Values estimated by a neural network for real and hypothetical materials (not calculations)

We ran ML-HSE06+SOC on InAs0.1875P0.8125/In0.75Al0.25As0.375P0.625 on InP(110) (remark: this method failed a lab check) and found that its CBO (In0.75Al0.25As0.375P0.625 relative to InAs0.1875P0.8125) is 0.20 eV. We ran ML-HSE06+SOC on MgS/GaAs0.25Sb0.75 grown on GaAs0.3125Sb0.6875(001) (remark: this method failed a lab check) and found that its CBO (GaAs0.25Sb0.75 relative to MgS) is -0.53 eV.